| formula | functional | remark | result |
|---|---|---|---|
| Al<sub>0.0625</sub>In<sub>0.9375</sub>As–In<sub>0.375</sub>Al<sub>0.3125</sub>Ga<sub>0.3125</sub>As heterointerface (substrate: InP(001)) | ML-HSE06 + SOC | this method failed a lab check | valence-band offset (In<sub>0.9375</sub>Al<sub>0.0625</sub>As minus In<sub>0.375</sub>Al<sub>0.3125</sub>Ga<sub>0.3125</sub>As) 0.21 eV |
| Sn<sub>0.09375</sub>Ge<sub>0.90625</sub>–Al<sub>0.125</sub>In<sub>0.875</sub>P heterointerface (substrate: AlAs<sub>0.9375</sub>P<sub>0.0625</sub>(001)) | ML-HSE06 + SOC | this method failed a lab check | valence-band offset (Ge<sub>0.90625</sub>Sn<sub>0.09375</sub> minus In<sub>0.875</sub>Al<sub>0.125</sub>P) 1.14 eV |
| Cd0.125Mg0.875O/Al0.875Ga0.125N on AlN(0001) | ML-HSE06 + SOC | this method failed a lab check | valence-band offset (Cd<sub>0.125</sub>Mg<sub>0.875</sub>O minus Al<sub>0.875</sub>Ga<sub>0.125</sub>N) 0.13 eV |
| Al<sub>0.875</sub>In<sub>0.125</sub>N–Ga<sub>0.25</sub>Al<sub>0.75</sub>N heterointerface (substrate: In<sub>0.3125</sub>Al<sub>0.6875</sub>N(0001)) | ML-HSE06 + SOC | this method failed a lab check | valence-band offset (In<sub>0.125</sub>Al<sub>0.875</sub>N minus Al<sub>0.75</sub>Ga<sub>0.25</sub>N) -0.06 eV |
| In0.75Al0.25As0.3125P0.125Sb0.5625/Hg0.3125Mg0.6875Te on MgS0.125Te0.875(001) | ML-HSE06 + SOC | this method failed a lab check | valence-band offset (In<sub>0.75</sub>Al<sub>0.25</sub>As<sub>0.3125</sub>P<sub>0.125</sub>Sb<sub>0.5625</sub> minus Hg<sub>0.3125</sub>Mg<sub>0.6875</sub>Te) 0.65 eV |
| Al<sub>0.5</sub>In<sub>0.5</sub>P–Si heterointerface (substrate: Ge(001)) | ML-HSE06 + SOC | this method failed a lab check | valence-band offset (In<sub>0.5</sub>Al<sub>0.5</sub>P minus Si) -0.60 eV |
| Ga<sub>0.6875</sub>In<sub>0.3125</sub>P–Ga<sub>0.6875</sub>In<sub>0.3125</sub>As heterointerface (substrate: GaAs(001)) | ML-HSE06 + SOC | this method failed a lab check | valence-band offset (In<sub>0.3125</sub>Ga<sub>0.6875</sub>P minus In<sub>0.3125</sub>Ga<sub>0.6875</sub>As) -0.53 eV |
| In<sub>0.0625</sub>Al<sub>0.6875</sub>Ga<sub>0.25</sub>As–Mg<sub>0.4375</sub>Zn<sub>0.5625</sub>S heterointerface (substrate: GaAs(001)) | ML-HSE06 + SOC | this method failed a lab check | valence-band offset (In<sub>0.0625</sub>Al<sub>0.6875</sub>Ga<sub>0.25</sub>As minus Zn<sub>0.5625</sub>Mg<sub>0.4375</sub>S) 1.67 eV |
| Si/In0.125Ga0.875As on Ge(110) | ML-HSE06 + SOC | this method failed a lab check | valence-band offset (Si minus In<sub>0.125</sub>Ga<sub>0.875</sub>As) -0.13 eV |
| AlSb<sub>0.6875</sub>As<sub>0.3125</sub>–GaSb<sub>0.125</sub>As<sub>0.875</sub> heterointerface (substrate: InP(001)) | ML-HSE06 + SOC | this method failed a lab check | valence-band offset (AlAs<sub>0.3125</sub>Sb<sub>0.6875</sub> minus GaAs<sub>0.875</sub>Sb<sub>0.125</sub>) -0.09 eV |
| Ga<sub>0.25</sub>Al<sub>0.75</sub>Sb–Al<sub>0.5625</sub>Ga<sub>0.4375</sub>As<sub>0.125</sub>Sb<sub>0.875</sub> heterointerface (substrate: InP(001)) | ML-HSE06 + SOC | this method failed a lab check | valence-band offset (Al<sub>0.75</sub>Ga<sub>0.25</sub>Sb minus Al<sub>0.5625</sub>Ga<sub>0.4375</sub>As<sub>0.125</sub>Sb<sub>0.875</sub>) 0.02 eV |
| Mg<sub>0.9375</sub>Cd<sub>0.0625</sub>S–GaSb<sub>0.5</sub>P<sub>0.5</sub> heterointerface (substrate: GaAs(110)) | ML-HSE06 + SOC | this method failed a lab check | valence-band offset (Cd<sub>0.0625</sub>Mg<sub>0.9375</sub>S minus GaP<sub>0.5</sub>Sb<sub>0.5</sub>) -2.49 eV |
| AlAs0.0625P0.1875Sb0.75/In0.1875Ga0.8125As0.25Sb0.75 on GaSb(001) | ML-HSE06 + SOC | this method failed a lab check | valence-band offset (AlAs<sub>0.0625</sub>P<sub>0.1875</sub>Sb<sub>0.75</sub> minus In<sub>0.1875</sub>Ga<sub>0.8125</sub>As<sub>0.25</sub>Sb<sub>0.75</sub>) -0.45 eV |
| In<sub>0.1875</sub>Ga<sub>0.8125</sub>As<sub>0.5625</sub>P<sub>0.4375</sub>–Al<sub>0.125</sub>Ga<sub>0.875</sub>As<sub>0.6875</sub>Sb<sub>0.3125</sub> heterointerface (substrate: Al<sub>0.1875</sub>Ga<sub>0.8125</sub>P(001)) | ML-HSE06 + SOC | this method failed a lab check | valence-band offset (In<sub>0.1875</sub>Ga<sub>0.8125</sub>As<sub>0.5625</sub>P<sub>0.4375</sub> minus Al<sub>0.125</sub>Ga<sub>0.875</sub>As<sub>0.6875</sub>Sb<sub>0.3125</sub>) -0.64 eV |
| Ga<sub>0.4375</sub>In<sub>0.5625</sub>As–Ga<sub>0.375</sub>In<sub>0.625</sub>P heterointerface (substrate: InP(001)) | ML-HSE06 + SOC | this method failed a lab check | valence-band offset (In<sub>0.5625</sub>Ga<sub>0.4375</sub>As minus In<sub>0.625</sub>Ga<sub>0.375</sub>P) 0.30 eV |
| GaP<sub>0.125</sub>As<sub>0.875</sub>–AlP<sub>0.8125</sub>As<sub>0.1875</sub> heterointerface (substrate: GaSb(001)) | ML-HSE06 + SOC | this method failed a lab check | valence-band offset (GaAs<sub>0.875</sub>P<sub>0.125</sub> minus AlAs<sub>0.1875</sub>P<sub>0.8125</sub>) 0.64 eV |
| Ga<sub>0.1875</sub>Al<sub>0.8125</sub>P<sub>0.5625</sub>Sb<sub>0.4375</sub>–Al<sub>0.8125</sub>In<sub>0.1875</sub>P heterointerface (substrate: InP(001)) | ML-HSE06 + SOC | this method failed a lab check | valence-band offset (Ga<sub>0.1875</sub>Al<sub>0.8125</sub>P<sub>0.5625</sub>Sb<sub>0.4375</sub> minus In<sub>0.1875</sub>Al<sub>0.8125</sub>P) 0.54 eV |
| GaP<sub>0.6875</sub>As<sub>0.3125</sub>–In<sub>0.125</sub>Al<sub>0.125</sub>Ga<sub>0.75</sub>P heterointerface (substrate: Ge(110)) | ML-HSE06 + SOC | this method failed a lab check | valence-band offset (GaAs<sub>0.3125</sub>P<sub>0.6875</sub> minus In<sub>0.125</sub>Al<sub>0.125</sub>Ga<sub>0.75</sub>P) 0.21 eV |
| Al<sub>0.625</sub>Ga<sub>0.375</sub>As<sub>0.125</sub>Sb<sub>0.875</sub>–Ga<sub>0.1875</sub>In<sub>0.8125</sub>As heterointerface (substrate: In<sub>0.5</sub>Al<sub>0.5</sub>As<sub>0.25</sub>Sb<sub>0.75</sub>(001)) | ML-HSE06 + SOC | this method failed a lab check | valence-band offset (Al<sub>0.625</sub>Ga<sub>0.375</sub>As<sub>0.125</sub>Sb<sub>0.875</sub> minus In<sub>0.8125</sub>Ga<sub>0.1875</sub>As) 0.15 eV |
| Al0.875Ga0.125As0.875Sb0.125/GaAs on In0.9375Ga0.0625P(001) | ML-HSE06 + SOC | this method failed a lab check | valence-band offset (Al<sub>0.875</sub>Ga<sub>0.125</sub>As<sub>0.875</sub>Sb<sub>0.125</sub> minus GaAs) -0.38 eV |
| Al<sub>0.75</sub>Ga<sub>0.25</sub>As<sub>0.0625</sub>Sb<sub>0.9375</sub>–InAs heterointerface (substrate: InAs(110)) | ML-HSE06 + SOC | this method failed a lab check | valence-band offset (Al<sub>0.75</sub>Ga<sub>0.25</sub>As<sub>0.0625</sub>Sb<sub>0.9375</sub> minus InAs) 0.31 eV |
| CdSe<sub>0.0625</sub>S<sub>0.9375</sub>–GaP heterointerface (substrate: GaSb(001)) | ML-HSE06 + SOC | this method failed a lab check | valence-band offset (CdS<sub>0.9375</sub>Se<sub>0.0625</sub> minus GaP) -1.17 eV |
| In<sub>0.5625</sub>Al<sub>0.25</sub>Ga<sub>0.1875</sub>As–InP heterointerface (substrate: GaSb(001)) | ML-HSE06 + SOC | this method failed a lab check | valence-band offset (In<sub>0.5625</sub>Al<sub>0.25</sub>Ga<sub>0.1875</sub>As minus InP) 0.25 eV |
| Ga<sub>0.9375</sub>In<sub>0.0625</sub>As–GaP<sub>0.75</sub>As<sub>0.25</sub> heterointerface (substrate: GaAs(001)) | ML-HSE06 + SOC | this method failed a lab check | valence-band offset (In<sub>0.0625</sub>Ga<sub>0.9375</sub>As minus GaAs<sub>0.25</sub>P<sub>0.75</sub>) 0.23 eV |